{"compound": "BaO(110) (rock salt type)/TiN(001) interface", "method": "ML-r2SCAN+rVV10", "remark": "this method failed a lab check", "work of interfacial separation per unit area [J m⁻²]": 1.14}
{"compound": "NiAl(110) on Si-ended La2SiO5(010) (X1 oxyorthosilicate structure)", "method": "ML-r2SCAN+rVV10", "remark": "this method failed a lab check", "work of interfacial separation per unit area [J m⁻²]": 0.92}
{"compound": "YF3(010) (β-YF3 type)/Ce(111) interface", "method": "ML-r2SCAN+rVV10", "remark": "this method failed a lab check", "work of interfacial separation per unit area [J m⁻²]": 0.69}
{"compound": "Si-terminated W5Si3(110) (W5Si3 type)/Li(110) interface", "method": "ML-r2SCAN+rVV10", "remark": "this method failed a lab check", "work of interfacial separation per unit area [J m⁻²]": 2.21}
{"compound": "ZnGa2O4(001) (spinel type)/Au(111) interface", "method": "ML-r2SCAN+rVV10", "remark": "this method failed a lab check", "work of interfacial separation per unit area [J m⁻²]": 0.92}
{"compound": "ZrSi2(001) (C49 type)/Ru(0001) interface", "method": "ML-r2SCAN+rVV10", "remark": "this method failed a lab check", "work of interfacial separation per unit area [J m⁻²]": 4.46}
{"compound": "La(111) on ZnAl2O4(001) (spinel structure)", "method": "ML-r2SCAN+rVV10", "remark": "this method failed a lab check", "work of interfacial separation per unit area [J m⁻²]": 1.59}
{"compound": "Pt-terminated PtCoO2(0001) (delafossite type)/Al(001) interface", "method": "ML-r2SCAN+rVV10", "remark": "this method failed a lab check", "work of interfacial separation per unit area [J m⁻²]": 5.83}